According to ML-DFT-r2SCAN, MnFe2Ga3 (P4/mmm) has a vibrational Helmholtz energy A_vib at 100 K of 29.4 meV/atom.